Surrogate-model predictions for possibly hypothetical materials (not first-principles results)

With ML-r2SCAN+rVV10, we obtain for F-43m ZnS(110) on Pnna GeAsSe(001) (remark: this method failed a lab check) a work per unit area to separate the interface into two free surfaces of 0.26 J/m2.